Rough figures, taken from calculations and perturbed at random

approximate DFT-HSE06 predicts that a nitrogen–chlorine defect pair (N(Se)–Cl(Se)) in sphalerite ZnSe has a binding energy (positive means attraction) for Cl(Se)^1+ + N(Se)^1- → (Cl(Se)–N(Se))^0 of 0.28 eV.

approximate DFT-HSE06 gives In on Ga's site next to Zn on Ga's site in β-Ga2O3 [C2/m] a binding energy (positive means attraction) for In(Ga)^0 + Zn(Ga)^1- → (In(Ga)–Zn(Ga))^1- of -0.15 eV.

approximate DFT-HSE06 predicts that Ge on Si's site next to Si on C's site in 4H-SiC [P63mc] (remark: Ge_Si–Si_C(0) can rearrange into a lower defect) has a binding energy (positive means attraction) for Fermi energy at mid-gap of -0.03 eV.

approximate DFT-HSE06 gives a silicon–lithium defect pair (Si(Ga)–Li(Ga)) in wurtzite GaN [P63mc] a binding energy (positive means attraction) for neutral pair from neutral constituents of 2.89 eV.

approximate DFT-HSE06 predicts that a vacancy–gallium defect pair (V(Al)–Ga(Al)) in θ-Al2O3 (remark: v_Al(+2) can rearrange into a lower defect; the host may rearrange around v_Al(+2)) has a binding energy (positive means attraction) for Fermi energy at the valence band edge of -0.79 eV.

approximate DFT-HSE06 predicts that a silicon–gallium defect pair (Si(Al)–Ga(Al)) in wurtzite AlN has a binding energy (positive means attraction) for Ga(Al)^0 + Si(Al)^1- → (Ga(Al)–Si(Al))^1- of 0.41 eV.

approximate DFT-HSE06 gives a vacancy–carbon defect pair (V(As)–C(As)) in zinc-blende GaAs (remark: v_As can rearrange into a lower defect) a binding energy (positive means attraction) for C(As)^1- + V(As)^1+ → (C(As)–V(As))^0 of 0.57 eV.

approximate DFT-HSE06 predicts that a niobium–lanthanum defect pair (Nb(Ti)–La(Sr)) in tetragonal SrTiO3 [I4/mcm] (remark: sensitive to the host's soft mode; the perfect host can distort, which the reference lacks) has a binding energy (positive means attraction) for neutral pair from neutral constituents of -0.59 eV.